Ge(SeO$_3$)$_2$ [P2$_1$/c], O-site N (NO), at the chemical potential limit most favorable to the defect
functional: ML-r²SCAN with HSE06 band edges
remark: further charges may be stable
energy of defect formation with the Fermi level at the gap centre: 3.82 eV

Ba$_4$Nb$_2$O$_9$ [P6$_3$/m], interstitial O (O$_\text{i}$), at the chemical potential limit most favorable to the defect
functional: ML-r²SCAN with HSE06 band edges
remark: further charges may be stable
energy of defect formation with the Fermi level at the gap centre: 0.56 eV